Estimates from a network trained on simulations for real and hypothetical materials (not calculations).

Calculations on amorphous Zr42Ge30Sn28 oxide with ML-r2SCAN+rVV10 (remark: a learned potential made the glass) yield a density of 5.4 g/cm³.

Calculations on melt-quenched amorphous Hf-Si-Al-O (cation ratio Hf:Si:Al = 46:29:25) with ML-r2SCAN+rVV10 (remark: a learned potential made the glass) yield a formation energy of -3.4 eV/atom.

Calculations on a ScGa/N-terminated diamond(110) stack with ML-r2SCAN with HSE06 band edges (remark: this method failed a lab check) yield an electron barrier of 2.7 eV.

Calculations on GaHfBO5 in P-1, triclinic with ML-r²SCAN yield a shear modulus of 97 GPa.